Output of a DFT surrogate for real and hypothetical materials:

Q: What does ML-r2SCAN+rVV10 with HSE06 band edges give for a film of cubic YH2(111) on orthorhombic Sb2Se3(100) (remark: this method failed a lab check)?
A: The electron barrier is 0.2 eV.

Q: What does ML-r2SCAN give for Tm2SnO5 (P-1, no. 2)?
A: The electronic permittivity is 3.9.